Surrogate-model predictions

| crystal | symmetry | case | theory | result |
|---|---|---|---|---|
| 2H-MoS2 | P63/mmc | nearest-neighbor pair of Sc in place of one Mo atom and substitutional Cl on the S sublattice | ML-predicted HSE06 | binding energy (positive if they attract) (Cl_S(+1) + Sc_Mo(-1) → Cl_S–Sc_Mo(0)) 1.02 eV |
| diamond cubic Si | Fd-3m | nearest-neighbor pair of interstitial Na and a Na atom at an interstitial site | ML-estimated HSE06 | binding energy (positive if they attract) (between neutral defects) -0.03 eV |